ML estimates (not first-principles results):

La0.9B0.1O1.5 deposited on monolayer tungsten disulfide by ML-r2SCAN with hybrid band edges (remark: a learned potential made the glass; this method failed a lab check) → electron barrier 3.50 eV
amorphous Al2Be2S5 on monolayer MoSe2 by ML-r2SCAN with hybrid band edges (remark: a learned potential made the glass; this method failed a lab check) → electron barrier 1.48 eV